# Properties predicted by machine learning (not first-principles results)

interface between Hf3In and a-HfO2 by ML-DFT (r2SCAN) (remark: a learned potential made the glass; this method failed a lab check) => effective work function 3.51 eV
BaTi0.25Hf0.75O3/Pb0.5Sr0.5SnO3 interface, coherently strained to (001)-oriented LaSc0.25In0.75O3 by an ML model of a dielectric-dependent hybrid + SOC (remark: this method failed a lab check) => hole barrier from the first layer into the second -0.51 eV
Co2P (I4/mcm), Co migration by the vacancy mechanism, path: the easiest by ML-r2SCAN on a learned potential's paths => migration barrier 1.46 eV
AgFe2KS4 (Pc), v_Fe (q = 0), iron-rich environment by ML-DFT (r2SCAN) => formation energy 2.92 eV
VNi2–InGaP2(110) interface by ML-DFT (r2SCAN) => interface energy 0.44 J/m²
B3Ga2S28Sc14Ta9 (P4/mmm) by ML-PBEsol + SOC => resistivity at 300 K 66 μΩ cm
amorphous In77Si17N6 oxide by ML-r2SCAN+rVV10 (remark: a learned potential made the glass) => Young's modulus 99 GPa
rhombohedral NiTiO3(0001) on top of cubic CdTe(100) by ML-r2SCAN+rVV10 with HSE06 band edges => valence offset (film less substrate) -1.72 eV
AlInLi3Sn9 (P4mm) by ML-DFT (PBEsol) => resistivity at 300 K 22.4 μΩ cm
FeH6KY (F-43m) by ML-DFT (r2SCAN) => electron effective mass 1.11 m_e
MgSiP2 (P41212), (101) surface by ML-DFT (r2SCAN) => ionization potential 5.18 eV
interface between Ti and a-ZrO2, with 7 interfacial O atoms per nm² by ML-DFT (r2SCAN) (remark: a learned potential made the glass; this method failed a lab check) => effective work function 3.66 eV
melt-quenched amorphous Al2O3–Sc2O3–SiO2 (52.6 mol% Al2O3, 22.8 mol% Sc2O3, 24.6 mol% SiO2) by an ML model of a learned potential => density 3.06 g/cm³
AsGe4S5 (Immm) by ML-r2SCAN+rVV10 => bulk modulus 72 GPa
InMn2Sc6(1 0 0) (Immm) by ML-DFT (r2SCAN) => work function 2.99 eV
As2Ir6P2Sc (P-6m2) by ML-DFT (r2SCAN) => bulk modulus 236 GPa
Bi2Si3O9 (P63/m), (11-20) surface by ML-DFT (r2SCAN) => surface energy 0.92 J/m2
GeHfS3(1 0 0) (P21/c), from the bulk band edges by ML-hybrid DFT (HSE06) => ionization potential 5.76 eV
Fe7GeAs2P3 (C2/m) by ML-DFT (r2SCAN) => formation energy -0.20 eV/atom
cubic PdCu3(100)/hexagonal Si3N4(10-10) interface by ML-r2SCAN+rVV10 (remark: this method failed a lab check) => work of separation 2.47 J/m²
amorphous SiO2/HfO2 stack with a layer of gallium oxide by ML-DFT (r2SCAN) (remark: a learned potential made the glass; this method failed a lab check; the HfO2 is largely crystalline) => threshold shift 0.134 V
ordered LaPt2Sb0.5P1.5 (P-4m2) by ML-hybrid DFT (HSE06) => estimated band gap 0.00 eV
BiPd6Sb (Pmma) by ML-DFT (r2SCAN) => shear modulus 29.1 GPa
Hg3Sb2Te6(0001) (R-3m) by an ML model of the study of adsorption in HSE06+D4 (starting from r2SCAN's structures) => adsorption energy of H2O by HSE06+D4 -0.23 eV
F6GaV (P-1) by ML-r2SCAN+U and HSE06 => static dielectric constant 6.25
BeO4Ti2 (P42/mnm) by ML-r2SCAN+U+rVV10 => formation energy -3.08 eV/atom
CsSn2OsO6 (Cmcm) by ML-r2SCAN+U => shear modulus 24.0 GPa
melt-quenched amorphous Nb2O5–SiO2–GeO2 (46 mol% Nb2O5, 29.2 mol% SiO2, 24.8 mol% GeO2) by ML-r2SCAN+rVV10 (remark: a learned potential made the glass) => density 3.69 g/cm³
O24SnTi11 (P-31m) by ML-DFT (r2SCAN) (remark: without LO-TO splitting) => highest zone-center phonon 798 cm-1
melt-quenched amorphous Ta21In8As6Se65 (at.%) by ML-r2SCAN+rVV10 (remark: a learned potential made the glass) => density 6.43 g/cm³
amorphous Ga0.7In0.3O1.5 on GaN by ML-r2SCAN with hybrid band edges (remark: a learned potential made the glass; this method failed a lab check) => electron barrier -0.69 eV
cubic ZnSe(110) on top of orthorhombic InSbS3(001) by ML-r2SCAN+rVV10 with HSE06 band edges => valence offset (film less substrate) 0.74 eV